## PbHfO3/KTa0.75Nb0.25O3 on Ca0.5Pb0.5TiO3(001)
an ML model of a dielectric-dependent hybrid with spin–orbit coupling results
remark: this method failed a lab check
band offset VBM(PbHfO<sub>3</sub>) − VBM(KTa<sub>0.75</sub>Nb<sub>0.25</sub>O<sub>3</sub>): 1.1 eV

## junction between β-(Al<sub>x</sub>Ga<sub>1−x</sub>)<sub>2</sub>O<sub>3</sub> (x = 0.75) and β-(Al<sub>x</sub>Ga<sub>1−x</sub>)<sub>2</sub>O<sub>3</sub> (x = 0.375), coherently strained to (001)-oriented β-Ga<sub>2</sub>O<sub>3</sub>
an ML model of a dielectric-dependent hybrid with spin–orbit coupling results
remark: this method failed a lab check
band offset VBM(β-Al<sub>1.5</sub>Ga<sub>0.5</sub>O<sub>3</sub>) − VBM(β-Al<sub>0.75</sub>Ga<sub>1.25</sub>O<sub>3</sub>): -0.2 eV

## junction between K<sub>x</sub>Na<sub>1−x</sub>TaO<sub>3</sub> (x = 0.5) and PbZrO<sub>3</sub>, coherently strained to (001)-oriented LSAT
an ML model of a dielectric-dependent hybrid with spin–orbit coupling results
remark: this method failed a lab check
band offset VBM(K<sub>0.5</sub>Na<sub>0.5</sub>TaO<sub>3</sub>) − VBM(PbZrO<sub>3</sub>): -1.2 eV

## junction between β-Al<sub>0.5</sub>In<sub>0.25</sub>Ga<sub>1.25</sub>O<sub>3</sub> and β-(Al<sub>x</sub>Ga<sub>1−x</sub>)<sub>2</sub>O<sub>3</sub> (x = 0.25), coherently strained to (001)-oriented β-Al<sub>0.75</sub>In<sub>0.25</sub>GaO<sub>3</sub>
an ML model of a dielectric-dependent hybrid with spin–orbit coupling results
remark: this method failed a lab check
band offset VBM(β-Al<sub>0.5</sub>In<sub>0.25</sub>Ga<sub>1.25</sub>O<sub>3</sub>) − VBM(β-Al<sub>0.5</sub>Ga<sub>1.5</sub>O<sub>3</sub>): 0.0 eV

## β-AlIn0.25Ga0.75O3/β-AlIn0.5Ga0.5O3 on β-AlIn0.25Ga0.75O3(001)
an ML model of a dielectric-dependent hybrid with spin–orbit coupling results
remark: this method failed a lab check
band offset VBM(β-AlIn<sub>0.25</sub>Ga<sub>0.75</sub>O<sub>3</sub>) − VBM(β-AlIn<sub>0.5</sub>Ga<sub>0.5</sub>O<sub>3</sub>): -0.2 eV

## junction between La<sub>0.5</sub>Y<sub>0.5</sub>Sc<sub>0.25</sub>In<sub>0.75</sub>O<sub>3</sub> and Ba<sub>0.5</sub>Sr<sub>0.5</sub>Zr<sub>0.75</sub>Sn<sub>0.25</sub>O<sub>3</sub>, coherently strained to (001)-oriented Ba<sub>0.5</sub>Ca<sub>0.5</sub>ZrO<sub>3</sub>
an ML model of a dielectric-dependent hybrid with spin–orbit coupling results
remark: this method failed a lab check
band offset VBM(La<sub>0.5</sub>Y<sub>0.5</sub>Sc<sub>0.25</sub>In<sub>0.75</sub>O<sub>3</sub>) − VBM(Ba<sub>0.5</sub>Sr<sub>0.5</sub>Zr<sub>0.75</sub>Sn<sub>0.25</sub>O<sub>3</sub>): 0.6 eV

## junction between LaScO<sub>3</sub> and Ba<sub>x</sub>Sr<sub>1−x</sub>HfO<sub>3</sub> (x = 0.5), coherently strained to (001)-oriented LaIn<sub>0.5</sub>Lu<sub>0.5</sub>O<sub>3</sub>
an ML model of a dielectric-dependent hybrid with spin–orbit coupling results
remark: this method failed a lab check
band offset VBM(LaScO<sub>3</sub>) − VBM(Ba<sub>0.5</sub>Sr<sub>0.5</sub>HfO<sub>3</sub>): 0.5 eV

## KTaO3/LaGa0.25Sc0.75O3 on Ba0.5Ca0.5HfO3(001)
an ML model of a dielectric-dependent hybrid with spin–orbit coupling results
remark: this method failed a lab check
band offset VBM(KTaO<sub>3</sub>) − VBM(LaGa<sub>0.25</sub>Sc<sub>0.75</sub>O<sub>3</sub>): 0.1 eV

## junction between KTa<sub>x</sub>Nb<sub>1−x</sub>O<sub>3</sub> (x = 0.5) and PbTiO<sub>3</sub>, coherently strained to (001)-oriented AgTaO<sub>3</sub>
an ML model of a dielectric-dependent hybrid with spin–orbit coupling results
remark: this method failed a lab check
band offset VBM(KTa<sub>0.5</sub>Nb<sub>0.5</sub>O<sub>3</sub>) − VBM(PbTiO<sub>3</sub>): -1.2 eV

## junction between BaHf<sub>x</sub>Ti<sub>1−x</sub>O<sub>3</sub> (x = 0.25) and CaZr<sub>x</sub>Sn<sub>1−x</sub>O<sub>3</sub> (x = 0.5), coherently strained to (001)-oriented KTaO<sub>3</sub>
an ML model of a dielectric-dependent hybrid with spin–orbit coupling results
remark: this method failed a lab check
band offset VBM(BaHf<sub>0.25</sub>Ti<sub>0.75</sub>O<sub>3</sub>) − VBM(CaZr<sub>0.5</sub>Sn<sub>0.5</sub>O<sub>3</sub>): 0.7 eV

## LaInO3/BaSnO3 on KNbO3(001)
an ML model of a dielectric-dependent hybrid with spin–orbit coupling results
remark: this method failed a lab check
band offset VBM(LaInO<sub>3</sub>) − VBM(BaSnO<sub>3</sub>): 0.8 eV

## junction between BiGa<sub>x</sub>Sc<sub>1−x</sub>O<sub>3</sub> (x = 0.75) and SrGeO<sub>3</sub>, coherently strained to (001)-oriented YGa<sub>0.25</sub>Lu<sub>0.75</sub>O<sub>3</sub>
an ML model of a dielectric-dependent hybrid with spin–orbit coupling results
remark: this method failed a lab check
band offset VBM(BiGa<sub>0.75</sub>Sc<sub>0.25</sub>O<sub>3</sub>) − VBM(SrGeO<sub>3</sub>): 0.7 eV

## junction between LaLuO<sub>3</sub> and KNbO<sub>3</sub>, coherently strained to (001)-oriented LSAT
an ML model of a dielectric-dependent hybrid with spin–orbit coupling results
remark: this method failed a lab check
band offset VBM(LaLuO<sub>3</sub>) − VBM(KNbO<sub>3</sub>): 0.6 eV

## BiScO3/LaAlO3 on SrSnO3(001)
an ML model of a dielectric-dependent hybrid with spin–orbit coupling results
remark: this method failed a lab check
band offset VBM(BiScO<sub>3</sub>) − VBM(LaAlO<sub>3</sub>): 0.7 eV

## Ba0.5Pb0.5TiO3/CaSn0.5Ge0.5O3 on BiAl0.75Sc0.25O3(001)
an ML model of a dielectric-dependent hybrid with spin–orbit coupling results
remark: this method failed a lab check
band offset VBM(Ba<sub>0.5</sub>Pb<sub>0.5</sub>TiO<sub>3</sub>) − VBM(CaSn<sub>0.5</sub>Ge<sub>0.5</sub>O<sub>3</sub>): 1.9 eV

## β-Al0.5In0.25Ga1.25O3/β-Al1.5In0.5O3 on β-Ga2O3(010)
an ML model of a dielectric-dependent hybrid with spin–orbit coupling results
remark: this method failed a lab check
band offset VBM(β-Al<sub>0.5</sub>In<sub>0.25</sub>Ga<sub>1.25</sub>O<sub>3</sub>) − VBM(β-Al<sub>1.5</sub>In<sub>0.5</sub>O<sub>3</sub>): 0.3 eV

## junction between PbZr<sub>x</sub>Hf<sub>1−x</sub>O<sub>3</sub> (x = 0.25) and Ba<sub>x</sub>Ca<sub>1−x</sub>ZrO<sub>3</sub> (x = 0.5), coherently strained to (001)-oriented Ca<sub>0.5</sub>Pb<sub>0.5</sub>HfO<sub>3</sub>
an ML model of a dielectric-dependent hybrid with spin–orbit coupling results
remark: this method failed a lab check
band offset VBM(PbZr<sub>0.25</sub>Hf<sub>0.75</sub>O<sub>3</sub>) − VBM(Ba<sub>0.5</sub>Ca<sub>0.5</sub>ZrO<sub>3</sub>): 1.2 eV

## Ba0.5Pb0.5Zr0.5Ge0.5O3/Y0.5Bi0.5ScO3 on Sr0.5Pb0.5TiO3(001)
an ML model of a dielectric-dependent hybrid with spin–orbit coupling results
remark: this method failed a lab check
band offset VBM(Ba<sub>0.5</sub>Pb<sub>0.5</sub>Zr<sub>0.5</sub>Ge<sub>0.5</sub>O<sub>3</sub>) − VBM(Y<sub>0.5</sub>Bi<sub>0.5</sub>ScO<sub>3</sub>): -0.6 eV

## junction between KTaO<sub>3</sub> and AgTa<sub>x</sub>Sb<sub>1−x</sub>O<sub>3</sub> (x = 0.25), coherently strained to (001)-oriented SrZrO<sub>3</sub>
an ML model of a dielectric-dependent hybrid with spin–orbit coupling results
remark: this method failed a lab check
band offset VBM(KTaO<sub>3</sub>) − VBM(AgTa<sub>0.25</sub>Sb<sub>0.75</sub>O<sub>3</sub>): -0.4 eV

## junction between β-(Al<sub>x</sub>Ga<sub>1−x</sub>)<sub>2</sub>O<sub>3</sub> (x = 0.375) and β-AlIn<sub>x</sub>Ga<sub>1−x</sub>O<sub>3</sub> (x = 0.5), coherently strained to (001)-oriented β-Al<sub>1.5</sub>In<sub>0.5</sub>O<sub>3</sub>
an ML model of a dielectric-dependent hybrid with spin–orbit coupling results
remark: this method failed a lab check
band offset VBM(β-Al<sub>0.75</sub>Ga<sub>1.25</sub>O<sub>3</sub>) − VBM(β-AlIn<sub>0.5</sub>Ga<sub>0.5</sub>O<sub>3</sub>): -0.1 eV

## junction between KNb<sub>x</sub>Sb<sub>1−x</sub>O<sub>3</sub> (x = 0.75) and Ba<sub>x</sub>Sr<sub>1−x</sub>HfO<sub>3</sub> (x = 0.5), coherently strained to (001)-oriented PrScO<sub>3</sub>
an ML model of a dielectric-dependent hybrid with spin–orbit coupling results
remark: this method failed a lab check
band offset VBM(KNb<sub>0.75</sub>Sb<sub>0.25</sub>O<sub>3</sub>) − VBM(Ba<sub>0.5</sub>Sr<sub>0.5</sub>HfO<sub>3</sub>): 0.2 eV

## junction between Sr<sub>0.5</sub>Pb<sub>0.5</sub>Sn<sub>0.75</sub>Ti<sub>0.25</sub>O<sub>3</sub> and CaZrO<sub>3</sub>, coherently strained to (001)-oriented Ba<sub>0.5</sub>Ca<sub>0.5</sub>TiO<sub>3</sub>
an ML model of a dielectric-dependent hybrid with spin–orbit coupling results
remark: this method failed a lab check
band offset VBM(Sr<sub>0.5</sub>Pb<sub>0.5</sub>Sn<sub>0.75</sub>Ti<sub>0.25</sub>O<sub>3</sub>) − VBM(CaZrO<sub>3</sub>): 1.1 eV

## junction between β-(Al<sub>x</sub>In<sub>1−x</sub>)<sub>2</sub>O<sub>3</sub> (x = 0.75) and β-Ga<sub>2</sub>O<sub>3</sub>, coherently strained to (001)-oriented β-Al<sub>0.5</sub>In<sub>0.25</sub>Ga<sub>1.25</sub>O<sub>3</sub>
an ML model of a dielectric-dependent hybrid with spin–orbit coupling results
remark: this method failed a lab check
band offset VBM(β-Al<sub>1.5</sub>In<sub>0.5</sub>O<sub>3</sub>) − VBM(β-Ga<sub>2</sub>O<sub>3</sub>): -0.3 eV

## junction between Ba<sub>x</sub>Pb<sub>1−x</sub>SnO<sub>3</sub> (x = 0.5) and K<sub>x</sub>Na<sub>1−x</sub>TaO<sub>3</sub> (x = 0.5), coherently strained to (001)-oriented BiScO<sub>3</sub>
an ML model of a dielectric-dependent hybrid with spin–orbit coupling results
remark: this method failed a lab check
band offset VBM(Ba<sub>0.5</sub>Pb<sub>0.5</sub>SnO<sub>3</sub>) − VBM(K<sub>0.5</sub>Na<sub>0.5</sub>TaO<sub>3</sub>): 0.1 eV

## junction between β-(Al<sub>x</sub>Ga<sub>1−x</sub>)<sub>2</sub>O<sub>3</sub> (x = 0.125) and β-Al<sub>x</sub>In<sub>1−x</sub>GaO<sub>3</sub> (x = 0.5), coherently strained to (001)-oriented β-Al<sub>0.5</sub>Ga<sub>1.5</sub>O<sub>3</sub>
an ML model of a dielectric-dependent hybrid with spin–orbit coupling results
remark: this method failed a lab check
band offset VBM(β-Al<sub>0.25</sub>Ga<sub>1.75</sub>O<sub>3</sub>) − VBM(β-Al<sub>0.5</sub>In<sub>0.5</sub>GaO<sub>3</sub>): -0.3 eV

## AgTa0.25Nb0.75O3/SrGeO3 on K0.5Ag0.5NbO3(001)
an ML model of a dielectric-dependent hybrid with spin–orbit coupling results
remark: this method failed a lab check
band offset VBM(AgTa<sub>0.25</sub>Nb<sub>0.75</sub>O<sub>3</sub>) − VBM(SrGeO<sub>3</sub>): 0.5 eV

## junction between K<sub>x</sub>Na<sub>1−x</sub>NbO<sub>3</sub> (x = 0.5) and LaAl<sub>x</sub>In<sub>1−x</sub>O<sub>3</sub> (x = 0.75), coherently strained to (001)-oriented LaGaO<sub>3</sub>
an ML model of a dielectric-dependent hybrid with spin–orbit coupling results
remark: this method failed a lab check
band offset VBM(K<sub>0.5</sub>Na<sub>0.5</sub>NbO<sub>3</sub>) − VBM(LaAl<sub>0.75</sub>In<sub>0.25</sub>O<sub>3</sub>): 0.1 eV

## Na0.5Ag0.5TaO3/BaZrO3 on Sr0.5Pb0.5SnO3(001)
an ML model of a dielectric-dependent hybrid with spin–orbit coupling results
remark: this method failed a lab check
band offset VBM(Na<sub>0.5</sub>Ag<sub>0.5</sub>TaO<sub>3</sub>) − VBM(BaZrO<sub>3</sub>): 0.7 eV

## junction between β-(Al<sub>x</sub>Ga<sub>1−x</sub>)<sub>2</sub>O<sub>3</sub> (x = 0.75) and β-(In<sub>x</sub>Ga<sub>1−x</sub>)<sub>2</sub>O<sub>3</sub> (x = 0.125), coherently strained to (001)-oriented β-Ga<sub>2</sub>O<sub>3</sub>
an ML model of a dielectric-dependent hybrid with spin–orbit coupling results
remark: this method failed a lab check
band offset VBM(β-Al<sub>1.5</sub>Ga<sub>0.5</sub>O<sub>3</sub>) − VBM(β-In<sub>0.25</sub>Ga<sub>1.75</sub>O<sub>3</sub>): -0.3 eV

## AgSbO3/KNbO3 on KTa0.75Sb0.25O3(001)
an ML model of a dielectric-dependent hybrid with spin–orbit coupling results
remark: this method failed a lab check
band offset VBM(AgSbO<sub>3</sub>) − VBM(KNbO<sub>3</sub>): 0.5 eV

## junction between Ba<sub>0.5</sub>Sr<sub>0.5</sub>Ti<sub>0.5</sub>Ge<sub>0.5</sub>O<sub>3</sub> and Ba<sub>x</sub>Sr<sub>1−x</sub>ZrO<sub>3</sub> (x = 0.5), coherently strained to (001)-oriented LaAl<sub>0.5</sub>Lu<sub>0.5</sub>O<sub>3</sub>
an ML model of a dielectric-dependent hybrid with spin–orbit coupling results
remark: this method failed a lab check
band offset VBM(Ba<sub>0.5</sub>Sr<sub>0.5</sub>Ti<sub>0.5</sub>Ge<sub>0.5</sub>O<sub>3</sub>) − VBM(Ba<sub>0.5</sub>Sr<sub>0.5</sub>ZrO<sub>3</sub>): 0.5 eV

## junction between Ca<sub>x</sub>Pb<sub>1−x</sub>SnO<sub>3</sub> (x = 0.5) and BiGaO<sub>3</sub>, coherently strained to (001)-oriented SrTiO<sub>3</sub>
an ML model of a dielectric-dependent hybrid with spin–orbit coupling results
remark: this method failed a lab check
band offset VBM(Ca<sub>0.5</sub>Pb<sub>0.5</sub>SnO<sub>3</sub>) − VBM(BiGaO<sub>3</sub>): -0.1 eV